ML-r²SCAN+rVV10 with HSE06 band edges gives the Cu(111)/LaInO3(100) interface a Schottky barrier height for electrons of 1.58 eV.

ML-r²SCAN+rVV10 with HSE06 band edges predicts that the Cu(001)/SrHfO3(001) interface has a Schottky barrier height for electrons of 2.01 eV.

ML-r²SCAN+rVV10 with HSE06 band edges gives the Mo(110)/ZnTiO3(10−14) interface a Schottky barrier height for electrons of 1.12 eV.

ML-r²SCAN+rVV10 with HSE06 band edges gives the La(111)/PbWO4(001) interface a Schottky barrier height for electrons of 0.87 eV.

ML-r²SCAN+rVV10 with HSE06 band edges gives the Pt(111)/PbF2(110) interface a Schottky barrier height for electrons of 3.34 eV.

ML-r²SCAN+rVV10 with HSE06 band edges gives the TiAl(101)/MgSiN2(100) interface a Schottky barrier height for electrons of 2.63 eV.

ML-r²SCAN+rVV10 with HSE06 band edges predicts that the Ru(0001)/YF3(010) interface has a Schottky barrier height for electrons of 3.81 eV.

ML-r²SCAN+rVV10 with HSE06 band edges predicts that the Rh(001)/Na2O(110) interface has a Schottky barrier height for electrons of 0.97 eV.

ML-r²SCAN+rVV10 with HSE06 band edges gives Ca(001) on LiF(110) (rock salt structure) a Schottky barrier height for electrons of 3.76 eV.

ML-r²SCAN+rVV10 with HSE06 band edges predicts that the CuZn(110)/Ca-ended CaSnO3(010) interface has a Schottky barrier height for electrons of 0.76 eV.

ML-r²SCAN+rVV10 with HSE06 band edges predicts that the La(001)/corundum-structured Al2O3(11−20) interface has a Schottky barrier height for electrons of 2.50 eV.

ML-r²SCAN+rVV10 with HSE06 band edges predicts that the Li(110)/Li2O(110) interface has a Schottky barrier height for electrons of 2.39 eV.

ML-r²SCAN+rVV10 with HSE06 band edges gives the Os(0001)/YF3(111) interface a Schottky barrier height for electrons of 4.38 eV.

ML-r²SCAN+rVV10 with HSE06 band edges gives Al3Sc(111) on Sr-ended SrSnO3(010) (orthorhombic perovskite structure) a Schottky barrier height for electrons of -0.13 eV.

ML-r²SCAN+rVV10 with HSE06 band edges predicts that the Pt(111)/Na2O(110) interface has a Schottky barrier height for electrons of 1.41 eV.

ML-r²SCAN+rVV10 with HSE06 band edges predicts that the Cu(001)/MgF2(100) interface has a Schottky barrier height for electrons of 2.56 eV.

ML-r²SCAN+rVV10 with HSE06 band edges gives the Ir(111)/Hf-ended SrHfO3(010) interface a Schottky barrier height for electrons of 3.07 eV.

ML-r²SCAN+rVV10 with HSE06 band edges gives the K(110)/SnO2(101) interface a Schottky barrier height for electrons of -0.54 eV.

ML-r²SCAN+rVV10 with HSE06 band edges predicts that the Ir(001)/Y2Si2O7(111) interface has a Schottky barrier height for electrons of 2.97 eV.

ML-r²SCAN+rVV10 with HSE06 band edges predicts that the Sr(001)/MgF2(100) interface has a Schottky barrier height for electrons of 1.12 eV.

ML-r²SCAN+rVV10 with HSE06 band edges predicts that the Zn(0001)/YF3(001) interface has a Schottky barrier height for electrons of 4.16 eV.

ML-r²SCAN+rVV10 with HSE06 band edges predicts that Pt(111) on Li2O(110) (antifluorite structure) has a Schottky barrier height for electrons of 4.21 eV.

ML-r²SCAN+rVV10 with HSE06 band edges predicts that Bi(0001) on MgTiO3(10−14) (ilmenite structure) has a Schottky barrier height for electrons of 1.21 eV.

ML-r²SCAN+rVV10 with HSE06 band edges gives the RuAl(110)/4H-structured SiC(11−20) interface a Schottky barrier height for electrons of 1.63 eV.